Rb<sub>2</sub>BaGeO<sub>4</sub> (P2<sub>1</sub>3, cubic), (1 1 0) slab
functional: ML-DFT (r2SCAN)
surface formation energy: 0.48 J/m^2

In<sub>3</sub>Ga<sub>2</sub>Al<sub>5</sub>P<sub>8</sub>As<sub>2</sub> (P1, triclinic), (3 -2 1) slab
functional: ML-DFT (r2SCAN)
surface formation energy: 0.85 J/m^2

Ti2Cr2C3O (P-3m1), (11-20) surface
functional: ML-DFT (r2SCAN)
surface formation energy: 2.33 J/m^2

Ag<sub>2</sub>ZnSiO<sub>4</sub> (I-4, tetragonal), (1 0 1) slab
functional: ML-r²SCAN+rVV10
surface formation energy: 0.92 J/m^2